| Crystal | Method | Remark | Hole barrier from the first layer into the second [eV] |
|---|---|---|---|
| LaLuO3/Ca0.5Ba0.5HfO3, coherently strained to (001)-oriented LaScO3 | an ML model of a dielectric-dependent hybrid with spin–orbit coupling | this method failed a lab check | 0.93 |
| PbZr0.5Ge0.5O3/KNbO3 on K0.5Ag0.5NbO3(001) | an ML model of a dielectric-dependent hybrid with spin–orbit coupling | this method failed a lab check | 0.75 |
| Pb0.5Ca0.5SnO3/LaScO3, coherently strained to (001)-oriented BiAl0.75Lu0.25O3 | an ML model of a dielectric-dependent hybrid with spin–orbit coupling | this method failed a lab check | 0.83 |
| KTaO3/SrSnO3 on BaHf0.75Ge0.25O3(001) | an ML model of a dielectric-dependent hybrid with spin–orbit coupling | this method failed a lab check | 0.57 |
| AgSbO3/KNbO3, coherently strained to (001)-oriented AgSbO3 | an ML model of a dielectric-dependent hybrid with spin–orbit coupling | this method failed a lab check | 0.65 |
| β-Al0.25In0.25Ga1.5O3/β-Al0.75Ga1.25O3 on β-In0.25Ga1.75O3(001) | an ML model of a dielectric-dependent hybrid with spin–orbit coupling | this method failed a lab check | 0.04 |
| Sr0.5Ca0.5SnO3/NaTaO3 on NaNbO3(001) | an ML model of a dielectric-dependent hybrid with spin–orbit coupling | this method failed a lab check | -0.27 |
| K0.5Ag0.5Ta0.5Nb0.5O3/CaZrO3 on K0.5Ag0.5NbO3(001) | an ML model of a dielectric-dependent hybrid with spin–orbit coupling | this method failed a lab check | 0.68 |
| AgNbO3/PbSn0.75Hf0.25O3, coherently strained to (001)-oriented KTaO3 | an ML model of a dielectric-dependent hybrid with spin–orbit coupling | this method failed a lab check | 0.22 |
| NaSbO3/LaIn0.5Al0.5O3, coherently strained to (001)-oriented PrScO3 | an ML model of a dielectric-dependent hybrid with spin–orbit coupling | this method failed a lab check | -0.43 |
| Na0.5K0.5TaO3/CaHfO3, coherently strained to (001)-oriented SrSnO3 | an ML model of a dielectric-dependent hybrid with spin–orbit coupling | this method failed a lab check | 0.35 |
| Sr0.5Ba0.5TiO3/PbSn0.5Zr0.5O3, coherently strained to (001)-oriented AgNbO3 | an ML model of a dielectric-dependent hybrid with spin–orbit coupling | this method failed a lab check | -0.43 |
| BaTi0.75Hf0.25O3/Sr0.5Ba0.5TiO3, coherently strained to (001)-oriented Ba0.5Sr0.5TiO3 | an ML model of a dielectric-dependent hybrid with spin–orbit coupling | this method failed a lab check | -0.30 |
| KNbO3/KSbO3 on SrTiO3(001) | an ML model of a dielectric-dependent hybrid with spin–orbit coupling | this method failed a lab check | 0.33 |
| β-Ga1.75In0.25O3/β-AlGa0.75In0.25O3, coherently strained to (010)-oriented β-Al0.5In0.5GaO3 | an ML model of a dielectric-dependent hybrid with spin–orbit coupling | this method failed a lab check | 0.04 |
| β-AlGa0.75In0.25O3/β-AlGa0.5In0.5O3, coherently strained to (001)-oriented β-Ga2O3 | an ML model of a dielectric-dependent hybrid with spin–orbit coupling | this method failed a lab check | -0.19 |